Estimates for ideal, clean interfaces

film of hexagonal AlN(11-20) on orthorhombic Rb2PtS2(001) by estimated r²SCAN+rVV10 → work of separation 0.4 J m⁻²